# Learned estimates of DFT results for materials that may not exist (not first-principles results)

Dy8MgAg4Pd3 (No. 156) by ML-DFT (PBEsol) => electron-phonon resistivity at 300 K 64 μΩ cm
ZrNb2N (No. 129) by ML-PBEsol with spin–orbit coupling => electron-phonon resistivity at 300 K 33.6 μΩ cm
NdV5 (No. 191) by ML-r2SCAN meta-GGA => electron-phonon resistivity at 300 K 120 μΩ cm
GeNbGa2 (P4/mmm) by ML-r2SCAN meta-GGA => electron-phonon resistivity at 300 K 23.1 μΩ cm
ZrMo10P7 (No. 164) by ML-PBEsol with spin–orbit coupling => electron-phonon resistivity at 300 K 83 μΩ cm
Y2ScPd (No. 123) by ML-r2SCAN meta-GGA => electron-phonon resistivity at 300 K 54 μΩ cm
La6Rh2PtN (No. 146) by ML-r2SCAN meta-GGA => electron-phonon resistivity at 300 K 165 μΩ cm
Ba3Ca6Hf4Zn2 (No. 8) by ML-DFT (PBEsol) => electron-phonon resistivity at 300 K 132 μΩ cm
YBi2Cu2O4 (I4/mmm) by ML-DFT (PBEsol) => electron-phonon resistivity at 300 K 29.3 μΩ cm
Ti16Ga7C11Se (No. 187) by ML-r2SCAN meta-GGA => electron-phonon resistivity at 300 K 29.0 μΩ cm
YAg2Ge2 (No. 139) by ML-r2SCAN meta-GGA => electron-phonon resistivity at 300 K 16.3 μΩ cm
AuS2 (No. 62) by ML-DFT (PBEsol) => electron-phonon resistivity at 300 K 52 μΩ cm
GdCo3Si2 (No. 74) by ML-r2SCAN meta-GGA => electron-phonon resistivity at 300 K 18.6 μΩ cm
ScAuZn5 (No. 123) by ML-r2SCAN meta-GGA => electron-phonon resistivity at 300 K 14.9 μΩ cm
CuWPb4 (No. 194) by ML-r2SCAN meta-GGA => electron-phonon resistivity at 300 K 56 μΩ cm
PrSc3 (No. 225) by ML-r2SCAN meta-GGA => electron-phonon resistivity at 300 K 92 μΩ cm
U3ZrAs5 (No. 156) by ML-DFT (PBEsol) => electron-phonon resistivity at 300 K 82 μΩ cm
Mg2Ti3N5 (No. 166) by ML-r2SCAN meta-GGA => electron-phonon resistivity at 300 K 81 μΩ cm
Ti5WIn2 (No. 139) by ML-r2SCAN meta-GGA => electron-phonon resistivity at 300 K 69 μΩ cm
BaCa2Al2Ge2 (I4mm) by ML-r2SCAN meta-GGA => electron-phonon resistivity at 300 K 65 μΩ cm
CeGeTe (No. 129) by ML-r2SCAN meta-GGA => electron-phonon resistivity at 300 K 43.7 μΩ cm
YAgAs2 (No. 139) by ML-PBEsol with spin–orbit coupling => electron-phonon resistivity at 300 K 22.6 μΩ cm
HoSiB4 (No. 191) by ML-r2SCAN meta-GGA => electron-phonon resistivity at 300 K 10.1 μΩ cm
CaAc3La31Ni6 (No. 227) by ML-r2SCAN meta-GGA => electron-phonon resistivity at 300 K 243 μΩ cm
Zr2CBi (No. 194) by ML-DFT (PBEsol) => electron-phonon resistivity at 300 K 19.5 μΩ cm
LaSi4 (No. 139) by ML-r2SCAN meta-GGA => electron-phonon resistivity at 300 K 22.3 μΩ cm
BaCaSiB2IrPt9 (No. 215) by ML-r2SCAN meta-GGA => electron-phonon resistivity at 300 K 31.7 μΩ cm
ZrSnMg (No. 129) by ML-PBEsol with spin–orbit coupling => electron-phonon resistivity at 300 K 31.5 μΩ cm
Li2Fe3As (No. 5) by ML-r2SCAN meta-GGA => electron-phonon resistivity at 300 K 77 μΩ cm
CrPt5 (No. 65) by ML-r2SCAN meta-GGA => electron-phonon resistivity at 300 K 21.6 μΩ cm
TiB2 (No. 191) by ML-DFT (PBEsol) => electron-phonon resistivity at 300 K 5.9 μΩ cm
YMgIn2 (Fm-3m) by ML-r2SCAN meta-GGA => electron-phonon resistivity at 300 K 11.9 μΩ cm